Calculated results with some random noise added

HfO<sub>2</sub> (Pca2<sub>1</sub>, No. 29), (F<sub>O</sub> + La<sub>Hf</sub>) complex by approximate HSE06 (remark: the host may rearrange around F_O–La_Hf(+2)) -> trap level E<sub>t</sub> − E<sub>v</sub> (2+/+) 0.12 eV
monoclinic ZrO<sub>2</sub> (P2<sub>1</sub>/c, No. 14), (Nb<sub>Zr</sub> + Sr<sub>Zr</sub>) complex by approximate HSE06 -> trap level E<sub>t</sub> − E<sub>v</sub> (2-/3-) 4.67 eV
α-Al2O3 (R-3c), C on O's site next to N on O's site by approximate HSE06 -> trap level E<sub>t</sub> − E<sub>v</sub> (2+/+) 3.1 eV